triclinic Zn4Si5HgAs10 (space group #1)
functional: ML-r²SCAN+rVV10 and r²SCAN
electron polaron effective mass: 0.122 mₑ

CsSc(SeO4)2 (space group P-3)
functional: ML-r²SCAN
electron polaron effective mass: 5.8 mₑ

tetragonal CsNdGe35Te9Se28 (space group #99)
functional: ML-r²SCAN+rVV10 and r²SCAN
electron polaron effective mass: 0.283 mₑ

triclinic ZnAl2Te3S (space group #1)
functional: ML-r²SCAN+rVV10 and r²SCAN
electron polaron effective mass: 0.357 mₑ

trigonal SrMg2MnH8 (space group #164)
functional: ML-r²SCAN
electron polaron effective mass: 3.21 mₑ

monoclinic Rb6Cl5F (space group #12)
functional: ML-r²SCAN+rVV10 and r²SCAN
electron polaron effective mass: 1.06 mₑ

BaSrZr2Sb4O16 (space group Ccce)
functional: ML-r²SCAN
electron polaron effective mass: 0.72 mₑ

monoclinic Rb3GaAs2 (space group #15)
functional: ML-r²SCAN+rVV10 and r²SCAN
electron polaron effective mass: 0.229 mₑ